Q: What does ML-r2SCAN give for the (11-1) surface of Ca3ZrHf2Si3S15 [C2/c]?
A: The ionization energy is 6.20 eV.

Q: What does ML-r2SCAN give for FeNiS4(10-1) [P21/c, monoclinic]?
A: The ionization energy is 4.97 eV.

Q: What does ML-r2SCAN give for Hf2CdSn3Sb2O16(21-1) [P21/c, monoclinic]?
A: The ionization energy is 7.12 eV.

Task: estimate the ML-r2SCAN result for BiZrO4(01-1) [P-1, triclinic].
Answer: ionization energy 6.12 eV

Q: What does ML-r2SCAN+U give for the (110) surface of CuGa2O4 [I41/amd]?
A: The ionization energy is 6.37 eV.

Task: estimate the ML-r2SCAN result for BiY2O3F3(010) [Pca21, orthorhombic].
Answer: ionization energy 6.46 eV

Q: What does ML-r2SCAN+rVV10 give for anti-PbCl2-type Cs2Se(101)?
A: The ionization energy is 2.58 eV.

Q: What does ML-r2SCAN+rVV10 give for AcIClF(11-20) [R3m, rhombohedral]?
A: The ionization energy is 6.23 eV.

Task: estimate the ML-r2SCAN+U result for BaGdMn7Cr3O18(100) [P21, monoclinic].
Answer: ionization energy 4.28 eV

Task: estimate the ML-r2SCAN result for the (0001) surface of Ti3PoO8 [R-3m].
Answer: ionization energy 6.39 eV

Q: What does ML-r2SCAN give for the (10-1) surface of Ca2Nb2O7 [P-1]?
A: The ionization energy is 6.73 eV.

Q: What does ML-r2SCAN give for Li4HfS4(112) [Pnma, orthorhombic]?
A: The ionization energy is 5.78 eV.